Estimates, from a fitted model

# ML-estimated lattice thermal conductivity [W/(m K)]; ML-estimated shear modulus [GPa]
Lu5Si2Sb2 = 3.02 45.3
Bi2.3In0.7Sb2 = 1.14 15.5
BeSr2P2 = 2.73 33.0
LuNi0.8Co0.2Sb = 3.81 61
Cd2SrN2 = 5.5 57
NaLiSe = 3.17 20.6
Ba4OTe3 = 1.98 16.6
BiSe0.98Te0.02 = 0.53 18.2
AgZnTiYS5 = 1.25 26.6
OsNiSb6 (Im-3) = 2.58 48.6
CoInSe2 = 2.99 21.4
Sr1.85Ca3.15In2Sb6 = 0.88 21.6
SrSb2Hg2 = 0.77 15.2
InCdAgSe3 = 0.83 13.9
AgAlCd2Se4 = 1.39 16.8
CdMg2Se3 = 4.58 15.8